# Machine-learning estimates for real and hypothetical materials (not simulated directly)

ML-r2SCAN predicts that KLaTiO4 [P4/nmm] has an electron effective mass of 0.9 m0.
ML-r²SCAN+rVV10 gives CsEr2Ag3Te5 [C2] an electron effective mass of 0.6 m0.